# Machine-learning estimates for possibly hypothetical materials

crystal, symmetry, system, theory, remark, result
interface of BaHfxTi1−xO3 (x = 0.25) with SrSnO3 on a (001) BaSnO3 substrate, -, -, an ML model of a dielectric-dependent hybrid+SOC, this method failed a lab check, conduction band offset of SrSnO3 with respect to BaHf0.25Ti0.75O3 -0.01 eV
BaPd2Y(001), P4/mmm, -, ML-r2SCAN meta-GGA, -, electron work function 1.90 eV
PbZr0.5Hf0.5O3/PbSnO3 on BaHf0.75Ti0.25O3(001), -, -, an ML model of a dielectric-dependent hybrid+SOC, this method failed a lab check, conduction band offset of PbSnO3 with respect to PbZr0.5Hf0.5O3 -0.66 eV
In (101)/Mo-terminated Mo2B (001), -, -, ML-r²SCAN+rVV10, this method failed a lab check, work of separation 3.04 J m-2
Cu2GeHgSe3Te, Cm, "Va_Cu⁰ defect, copper chemical potential at its upper limit", ML-r²SCAN+rVV10, -, E_f 0.16 eV
O7Ti2Tl2, C2/m, -, ML-r2SCAN meta-GGA, -, incompressibility 116 GPa
amorphous BeSiO3 on monolayer WSe2, -, -, ML-r²SCAN with hybrid band edges, a learned potential made the glass; this method failed a lab check, ΔEc (BeSiO3 relative to WSe2) 2.35 eV
Ru (0001)/Ti-terminated Ti2GaC (0001), -, -, ML-r²SCAN+rVV10, this method failed a lab check, work of separation 5.82 J m-2
GeO6Te2, P21/c, "Al_Ge defect, growth conditions most conducive to defect formation", ML-r²SCAN with HSE06 band edges, further charges may be stable, formation energy for EF in the middle of the band gap 0.07 eV
CdMg2Se4Zn, I-42m, Ni_Mg defect, ML-r²SCAN+rVV10 with HSE06 band edges, further charges may be stable, transition level ε(0/1-) measured from the VBM 2.33 eV
LaTc deposited on HfO2, -, -, ML-r2SCAN meta-GGA, a learned potential made the glass; this method failed a lab check, effective workfunction Φ_eff 3.30 eV
Mg5Hg5Se2S8, R3m, -, ML-r²SCAN+rVV10, -, shear modulus of elasticity 16.4 GPa
interface of CdS1−xSex (x = 0.9375) with GaP1−xSbx (x = 0.9375) on a (110) Hg0.3125Cd0.6875Se substrate, -, -, ML-HSE06+SOC, this method failed a lab check, conduction band offset of GaP0.0625Sb0.9375 with respect to CdS0.0625Se0.9375 0.52 eV
Rb3Sb(100), Fm-3m, from the bulk band edges, ML-r²SCAN+rVV10, -, ionization energy 1.83 eV
C2Ga2Sr(0001), P-3m1, -, ML-r2SCAN meta-GGA, -, ionization energy 3.45 eV
CaCu2K4O4, P41212, -, ML-r²SCAN+U and HSE06, -, static εr 7.8